Estimates for ideal, clean interfaces

surrogate r2SCAN+rVV10 run on FeAl3Si2(001) (Pbcn)/AuI(001) (P4_2/ncm) interface (remark: this method failed a lab check: work of separation) finished: separation work = 0.6 J m⁻²
surrogate r2SCAN+rVV10 run on ScGe(111) (Cmcm)/Zr3Si(100) (P4_2/n) interface finished: separation work = 2.6 J m⁻²
surrogate r2SCAN+rVV10 run on Mg(0001) on top of MoB2(01−12) (remark: this method has passed no lab check, and failed one on pairs that react) finished: ideal work of separation (W_sep) = 2.6 J m⁻²
surrogate r2SCAN+rVV10 run on Sr(10-11) (P6_3/mmc)/RbTbS2(10-14) (R-3m) interface (remark: this method failed a lab check: work of separation) finished: separation work = 0.9 J m⁻²